{"formula": "PHCF₂", "sg": "P2₁/c", "xc": "ML-HSE", "predicted Eg [eV]": 5.39}